Values estimated by a neural network for possibly hypothetical materials (not first-principles results)

[ML-r²SCAN] hexagonal Ba3GeO5 (space group No. 176) (remark: without LO-TO splitting): highest phonon wavenumber at q = 0 (without LO–TO splitting) = 754 cm-1
[ML-r²SCAN] tetragonal CaNb4S6 (space group No. 123) (remark: without LO-TO splitting): highest phonon wavenumber at q = 0 (without LO–TO splitting) = 401 cm-1
[ML-r²SCAN+rVV10] SnGe7Te8 (space group R3m) (remark: without LO-TO splitting): highest phonon wavenumber at q = 0 (without LO–TO splitting) = 172 cm-1
[ML-r²SCAN] As14Mo5O36 (space group C2) (remark: without LO-TO splitting): highest phonon wavenumber at q = 0 (without LO–TO splitting) = 994 cm-1